Machine-learning estimates, not calculations

rutile GeO2 (P42/mnm), Sb on Ge's site next to interstitial K
functional: estimated HSE06
binding energy (positive if they attract) (Fermi level at mid-gap): -0.36 eV

monoclinic HfO<sub>2</sub>, Sn<sub>Hf</sub>–Be<sub>Hf</sub> complex
functional: ML-estimated HSE06
remark: shallow levels aren't counted
transition level above valence band (-2/-4): 4.74 eV

cubic BAs, V<sub>B</sub>–Ca<sub>B</sub> complex
functional: ML-estimated HSE06
binding energy (positive if they attract) (between neutral defects): 1.76 eV

baddeleyite (ZrO<sub>2</sub>), F<sub>i</sub>–Sb<sub>Zr</sub> complex
functional: ML-estimated HSE06
binding energy (positive if they attract) (between neutral defects): 2.87 eV

GaN (P6<sub>3</sub>mc), diffusion of the P<sub>N</sub>-V<sub>N</sub> complex, wurtzite, singly negative
functional: estimated r2SCAN
migration barrier: 4.31 eV

diamond cubic Si (Fd-3m), Co<sub>i</sub>–S<sub>Si</sub> complex
functional: ML-predicted HSE06
binding energy (positive if they attract) (between neutral defects): 0.98 eV

zinc-blende SiGe (F-43m), O on Si's site next to interstitial O, an ordered alloy
functional: surrogate HSE06
binding energy (positive if they attract) (O_Si(+2) + O_i(0) → O_Si–O_i(+2)): 0.81 eV

zircon (ZrSiO<sub>4</sub>), C<sub>O</sub>–Be<sub>Si</sub> complex
functional: ML-HSE06
binding energy (positive if they attract) (Fermi level at mid-gap): 2.4 eV

ZnS (F-43m), diffusion of the Te<sub>S</sub>-V<sub>S</sub> complex, zinc-blende, net charge 0
functional: estimated r2SCAN
migration barrier: 2.78 eV

rutile SnO<sub>2</sub>, P<sub>O</sub>–Al<sub>Sn</sub> complex
functional: surrogate HSE06
remark: shallow levels aren't counted
transition level above valence band (0/-1): 2.54 eV

wurtzite ZnO (P6<sub>3</sub>mc), Ta<sub>Zn</sub>–Mo<sub>Zn</sub> complex
functional: ML-estimated HSE06
binding energy (positive if they attract) (Mo_Zn(+1) + Ta_Zn(+1) → Mo_Zn–Ta_Zn(+2)): -0.17 eV

InGaZnO<sub>4</sub> (P2/m), W<sub>In</sub>–W<sub>In</sub> complex, atomically ordered alloy
functional: ML-HSE06
remark: shallow levels aren't counted
transition level above valence band (+6/+4): 1.48 eV